Machine-learning estimates for real and hypothetical materials.

| compound | functional | remark | predicted Tauc gap [eV] |
|---|---|---|---|
| amorphous Si91Zr9 oxynitride with 55% N | ML-r2SCAN with HSE06's shift | a learned potential made the glass; this method failed a lab check | 3.83 |
| amorphous Ti58Al42 oxide | ML-r2SCAN with HSE06's shift | a learned potential made the glass; this method failed a lab check | 4.14 |
| amorphous Co55Nb45 oxynitride with 29% N | ML-r2SCAN with HSE06's shift | a learned potential made the glass; this method failed a lab check | 3.18 |
| amorphous Al86Zr14 oxide | ML-r2SCAN with HSE06's shift | a learned potential made the glass; this method failed a lab check | 5.63 |
| amorphous Al62Fe16La12B10 oxynitride with 28% N | ML-r2SCAN with HSE06's shift | a learned potential made the glass; this method failed a lab check | 4.07 |
| amorphous Si65Mg20Al15 oxide | ML-r2SCAN with HSE06's shift | a learned potential made the glass; this method failed a lab check | 6.42 |
| a-In–Si–Te (13 at.% In, 22 at.% Si and 65 at.% Te) | ML-r2SCAN with HSE06's shift | a learned potential made the glass; this method failed a lab check | 1.10 |
| amorphous Si53Ge29Co18 oxide | ML-r2SCAN with HSE06's shift | a learned potential made the glass; this method failed a lab check | 5.19 |
| amorphous Al67Pd33 oxide | ML-r2SCAN with HSE06's shift | a learned potential made the glass; this method failed a lab check | 3.70 |
| a-LaAlTiOx (La:Al:Ti = 78:15:7) | ML-r2SCAN with HSE06's shift | a learned potential made the glass; this method failed a lab check | 4.84 |
| amorphous Si46Ti34P20 oxide | ML-r2SCAN with HSE06's shift | a learned potential made the glass; this method failed a lab check | 4.53 |
| a-Sn0.69Mg0.26Ga0.05Ox | ML-r2SCAN with HSE06's shift | a learned potential made the glass; this method failed a lab check | 2.59 |
| amorphous silicon hafnium oxide (Hf/(Si+Hf) = 0.1) | ML-r2SCAN with HSE06's shift | a learned potential made the glass; this method failed a lab check | 6.72 |
| a-LuLaOx (Lu:La = 56:44) | ML-r2SCAN with HSE06's shift | a learned potential made the glass; this method failed a lab check | 5.02 |
| amorphous Ge37S40Se23 | ML-r2SCAN with HSE06's shift | a learned potential made the glass; this method failed a lab check | 1.77 |
| a-AlSiOx (Al:Si = 95:5) | ML-r2SCAN with HSE06's shift | a learned potential made the glass; this method failed a lab check | 5.60 |
| a-Te–S (93 at.% Te and 7 at.% S) | ML-r2SCAN with HSE06's shift | a learned potential made the glass; this method failed a lab check | 0.47 |
| a-Si0.48Hf0.3W0.22Ox | ML-r2SCAN with HSE06's shift | a learned potential made the glass; this method failed a lab check | 4.45 |
| a-Ge–Sb–Te (7 at.% Ge, 5 at.% Sb and 88 at.% Te) | ML-r2SCAN with HSE06's shift | a learned potential made the glass; this method failed a lab check | 0.49 |
| a-Sb–Te–Se (17 at.% Sb, 2 at.% Te and 81 at.% Se) | ML-r2SCAN with HSE06's shift | a learned potential made the glass; this method failed a lab check | 1.18 |
| amorphous Ge51Hf37Si12 oxide | ML-r2SCAN with HSE06's shift | a learned potential made the glass; this method failed a lab check | 5.14 |
| a-Zr-Sn-O-N (cation ratio Zr:Sn = 66:34, N/(N+O) = 0.66) | ML-r2SCAN with HSE06's shift | a learned potential made the glass; this method failed a lab check | 2.47 |
| amorphous Si64Co30Al6 oxide | ML-r2SCAN with HSE06's shift | a learned potential made the glass; this method failed a lab check | 4.58 |
| a-Si0.62Mg0.27Al0.11Ox | ML-r2SCAN with HSE06's shift | a learned potential made the glass; this method failed a lab check | 6.26 |
| amorphous Sb47Ge6Se40S7 | ML-r2SCAN with HSE06's shift | a learned potential made the glass; this method failed a lab check | 0.82 |
| a-Hf-Al-O-N (cation ratio Hf:Al = 71:29, N/(N+O) = 0.06) | ML-r2SCAN with HSE06's shift | a learned potential made the glass; this method failed a lab check | 4.78 |
| a-Ba0.58Al0.42Ox | ML-r2SCAN with HSE06's shift | a learned potential made the glass; this method failed a lab check | 4.60 |
| amorphous Si93La4Ba3 oxide | ML-r2SCAN with HSE06's shift | a learned potential made the glass; this method failed a lab check | 6.88 |
| a-TeSiOx (Te:Si = 74:26) | ML-r2SCAN with HSE06's shift | a learned potential made the glass; this method failed a lab check | 3.66 |
| amorphous Hf37La35Ba18Si10 oxide | ML-r2SCAN with HSE06's shift | a learned potential made the glass; this method failed a lab check | 5.43 |
| a-Si0.57Y0.28Al0.15Ox | ML-r2SCAN with HSE06's shift | a learned potential made the glass; this method failed a lab check | 6.50 |
| a-Ba-Al-B-Si-O-N (cation ratio Ba:Al:B:Si = 32:28:23:17, N/(N+O) = 0.5) | ML-r2SCAN with HSE06's shift | a learned potential made the glass; this method failed a lab check | 3.88 |